Surrogate-model predictions

alpha-aluminum(III) oxide (R-3c, no. 167), interstitial vanadium complexed with Y incorporated on the Al sublattice; ML-predicted HSE06; association energy ((Y_Al-vanadium_i)••• from Y_Al× + vanadium_i•••, positive means attraction): 0.28 eV
wurtzite GaN, missing N atom next to interstitial F; surrogate HSE06; binding energy (positive if they attract) (v_N(+1) + F_i(+1) → v_N–F_i(+2)): 2.65 eV
α-quartz GeO2, Y on Ge's site next to interstitial Fe; surrogate HSE06; binding energy for all-neutral constituents: 3.32 eV
diamond cubic Si (Fd-3m), extra Mn atom between lattice sites adjacent to interstitial Mn; estimated HSE06; charge-conserving binding energy for Mn_i(0) + Mn_i(+1) → Mn_i–Mn_i(+1): 1.04 eV